compound  space group  theory  remark  result
Al6In2NiPt3  I-42m  ML-DFT (r2SCAN)  -  atomisation energy per atom 4.7 eV atom⁻¹
CdC5ONH5Br2  C2/c  ML-r²SCAN and r²SCAN+rVV10  -  highest longitudinal-optic (LO) polar mode frequency 3449 cm⁻¹
amorphous Zr47C40H7O6 at 1.994 g/cm³  -  ML-r²SCAN+rVV10  a learned potential made the glass; the potential biases the coordination  mean number of nearest neighbours 6
NaNbF6 (sodium hexafluoroniobate(V))  P-31c  ML-optB86b-vdW  -  estimated minimum vertical gap between the valence and conduction bands 5.6 eV